Surrogate-model predictions

Lu on Hf's site next to Zr on Hf's site in HfO2 [Pca21] was studied in ML-DFT-HSE06 (remark: shallow levels aren't counted), where its transition level above valence band (0/-1) equals 0.56 eV.
The Ta(Mo)–Si(Mo) complex in molybdenite (molybdenum disulfide) [P6₃/mmc] was studied in estimated DFT-HSE06, where its binding energy (positive if they attract) (Si_Mo(0) + Ta_Mo(-1) → Si_Mo–Ta_Mo(-1)) equals 0.02 eV.
Within estimated DFT-HSE06, F on O's site next to Ta on Al's site in θ-Al2O3 [C2/m] (remark: shallow levels aren't counted) is found to have a transition level above valence band (-2/-3) of 6.54 eV.
Within estimated DFT-HSE06, Zn migration by the interstitial mechanism in Si3N4 [P63/m] (β-phase, charge +1) is found to have a migration barrier of 0.11 eV.
Within surrogate DFT-HSE06, K on Ga's site next to interstitial Li in wurtzite GaN [P63mc] (remark: shallow levels aren't counted) is found to have a transition level above valence band (+1/0) of 0.71 eV.
The Hᵢ–Ba(Zr) complex in m-zirconia was studied in surrogate DFT-HSE06, where its binding energy (positive if they attract) (Ba_Zr(+1) + H_i(+1) → Ba_Zr–H_i(+2)) equals 0.25 eV.
Within ML-estimated DFT-HSE06, Al on Si's site next to Al on Si's site in 3C-SiC [F-43m] is found to have a binding energy (positive if they attract) (Al_Si(0) + Al_Si(0) → Al_Si–Al_Si(0)) of 0.17 eV.
Within ML-DFT-HSE06, the Crᵢ–V(B) complex in h-boron nitride is found to have a binding energy (positive if they attract) (Fermi level at the valence band's top) of 4.12 eV.
Within ML-DFT-HSE06, P on Si's site next to S on O's site in alpha-quartz SiO2 [P3221] (remark: shallow levels aren't counted) is found to have a transition level above valence band (+2/+1) of 0.02 eV.
The Sr(Zr)–S(O) complex in monoclinic HZO [Pc] (an ordered alloy) was studied in ML-predicted DFT-HSE06, where its binding energy (positive if they attract) (between neutral defects) equals 3 eV.
Within estimated DFT-HSE06, the Se(P)–Al(In) complex in indium phosphide is found to have a binding energy (positive if they attract) (between neutral defects) of -0.05 eV.
The Siᵢ–I(Si) complex in silicon was studied in surrogate DFT-HSE06 (remark: shallow levels aren't counted), where its transition level above valence band (0/-1) equals 1.06 eV.
Within ML-estimated DFT-HSE06, O on Sb's site next to interstitial H in zinc-blende GaSb [F-43m] is found to have a binding energy (positive if they attract) (O_Sb(+1) + H_i(+1) → O_Sb–H_i(+2)) of 0.94 eV.
Within surrogate DFT-r2SCAN, cobalt interstitial migration in rutile germanium dioxide (+1 charge state) is found to have a migration barrier of 0.49 eV.
Y on La's site next to interstitial Co in hexagonal La2O3 [P-3m1] was studied in ML-estimated DFT-HSE06 (remark: shallow levels aren't counted), where its transition level above valence band (+2/+1) equals 2.47 eV.
Nitrogen interstitial migration in β-gallium oxide (-1 charge state) was studied in ML-DFT-r2SCAN, where its migration barrier equals 1.35 eV.
The Kᵢ–La(Hf) complex in hafnon (hafnium silicate) was studied in ML-predicted DFT-HSE06 (remark: shallow levels aren't counted), where its transition level above valence band (0/-2) equals 6.49 eV.
Within ML-estimated DFT-HSE06, the vanadium interstitial neighboring substitutional yttrium on the gallium site in gallium arsenide is found to have a binding energy (positive if they attract) (Y_Ga(0) + vanadium_i(+2) → Y_Ga–vanadium_i(+2)) of 0.22 eV.
Within surrogate DFT-HSE06, the Kᵢ–La(In) complex in bixbyite indium oxide [Ia3̄] is found to have a binding energy (positive if they attract) (Fermi level at mid-gap) of 0.1 eV.
Within ML-predicted DFT-HSE06, the Naᵢ–Hᵢ complex in cubic diamond (carbon) is found to have a binding energy (positive if they attract) (H_i(0) + Na_i(+1) → H_i–Na_i(+1)) of 0.48 eV.
Within ML-predicted DFT-HSE06, the S(As)–Hf(In) complex in CuAu-type InGaAs₂ (an ordered alloy) is found to have a binding energy (positive if they attract) (Hf_In(+1) + S_As(+1) + 2 e⁻ → Hf_In–S_As(0)) of -0.19 eV.
Within ML-estimated DFT-HSE06, Zr on Ti's site next to a vacancy of Ti in rutile TiO2 [P42/mnm] is found to have a binding energy (positive if they attract) (Fermi level at the host's own trapped hole's level) of -0.02 eV.